Estimated by a model fitted to DFT

compound, theory, remark, work of separation [J m⁻²]
α-Pt₂Si(100) grown on hexagonal Dy(0001), estimated r²SCAN+rVV10, -, 4.15
orthorhombic FeAl₆(100) grown on β′-TaRu(101), estimated r²SCAN+rVV10, -, 3.74
monoclinic BiVO₄(010) grown on rhombohedral Cs₂O(0001), estimated r²SCAN+rVV10, -, 0.62
Pm-3m ThRh3(110) on Fm-3m Mg2Sn(111), estimated r²SCAN+rVV10, this method failed a lab check: work of separation, 2.97
rutile RuO₂(100) grown on trigonal Ni₂In₃(101̄0), estimated r²SCAN+rVV10, -, 1.85
I-4 Cu2ZnSnS4(001) on Fm-3m NdN(100), estimated r²SCAN+rVV10, -, 1.53
C15 YRh₂(110) grown on orthorhombic Ni₃B(010), estimated r²SCAN+rVV10, -, 4.11
P21212 Pd7Se4(010) on Fd-3m Gd2Ti2O7(110), estimated r²SCAN+rVV10, this method failed a lab check: work of separation, 1
orthorhombic SrSn(010) grown on bcc Cr(100), estimated r²SCAN+rVV10, -, 1.28
PbFCl-type NdSF(001) grown on cubic BaS(100), estimated r²SCAN+rVV10, -, 0.43
I4/mcm CuAl2(101) on R-3 Pd20Te7(01-12), estimated r²SCAN+rVV10, -, 2.9
Pa-3 MgTe2(110) on F-43m AlP(110), estimated r²SCAN+rVV10, -, 0.73
orthorhombic BaBr₂(001) grown on orthorhombic RuGa₂(001), estimated r²SCAN+rVV10, -, 0.79
rhombohedral Ni₃C(101̄4) grown on body-centered tetragonal In(001), estimated r²SCAN+rVV10, -, 3.12
rhombohedral Zr₃O(0001) grown on body-centered tetragonal In(101), estimated r²SCAN+rVV10, -, 3.01
trigonal SrMg₂N₂(0001) grown on tetragonal GeO₂(110), estimated r²SCAN+rVV10, -, 1.57
CsCl-type YbPd(111) grown on bcc Nb(110), estimated r²SCAN+rVV10, -, 3.12
cubic Si(111) grown on rhombohedral ScCl₃(0001), estimated r²SCAN+rVV10, -, 0.25
tetragonal Ta₃B₂(111) grown on B2 HoRh(100), estimated r²SCAN+rVV10, -, 4.92
Fm-3m InTe(100) on Pnma Cr3C2(101), estimated r²SCAN+rVV10, -, 1.89
β-Mo₂N(101) grown on orthorhombic Cu₃Sn(021), estimated r²SCAN+rVV10, -, 4.05
Ta(110) bonded to TiO₂(001) (brookite structure), estimated r²SCAN+rVV10, this method failed a lab check: a work of adhesion's change between two substrates, 2.64
B2 ErMg(110) grown on cubic MgAg(110), estimated r²SCAN+rVV10, -, 2.01
rock-salt LiI(110) grown on cubic InP(100), estimated r²SCAN+rVV10, -, 0.47